Neural-network predictions for real and hypothetical materials (not first-principles results)

Within ML-r²SCAN, Sc12Ti6SnPt3 (I4/m) is found to have a mean atomic volume of 20 Å³ per atom. Within ML-r²SCAN, Sc₇NbGa₁₆ intermetallic (P6/mmm) is found to have a mean atomic volume of 17 Å³ per atom. La₂NiGa₃ intermetallic (P4̄3m) was studied in ML-r²SCAN, where its mean atomic volume equals 22 Å³ per atom. Within ML-r²SCAN, LiTh₂Zn₁₃Au intermetallic (P1̄) is found to have a mean atomic volume of 17 Å³ per atom.